{"formula": "Ru6Ga10SrNiO11", "sg": "Cc", "xc": "ML-r²SCAN+U+rVV10", "estimated band gap volume deformation potential [eV]": -0.35}
{"formula": "Ba4Mo3Se7", "sg": "Fm-3m", "case": "Mo monovacancy (VMo), growth conditions giving the lowest defect formation energy", "xc": "ML-r²SCAN+rVV10 with HSE06 band edges", "remark": "further charges may be stable", "energy of formation for net charge +2 with the electron chemical potential at the VBM [eV]": 0.90}
{"formula": "TlAl(CO3)2", "sg": "R-3", "xc": "ML-DFT (r2SCAN)", "intensity of the strongest IR band [km/mol]": 5724}
{"formula": "Sr4MnN4", "sg": "P-1", "xc": "ML-DFT (r2SCAN)", "maximum spin moment within an atomic sphere [μB]": 1.65}
{"formula": "BaPbS2", "sg": "Pnma", "xc": "ML-r²SCAN+rVV10", "F_vib(100 K) [meV atom⁻¹]": 16.4}
{"formula": "In0.4375Al0.5625As0.75P0.25/GaAs on a (110) AlAs0.9375P0.0625 substrate", "xc": "ML-HSE06 + SOC", "estimated band gap of GaAs [eV]": 1.31}
{"formula": "stannite-type Cu2CdGeTe4", "case": "substitutional As impurity at the Ge site (AsGe)", "xc": "ML-r²SCAN+rVV10 with HSE06 band edges", "remark": "further charges may be stable", "charge-state transition level (+/0) under the CBM [eV]": 0.24}
{"formula": "Zr2Sb3Se", "sg": "P4mm", "xc": "ML-DFT-PBEsol", "total magnetic moment per atom [μ_B/atom]": 0.000}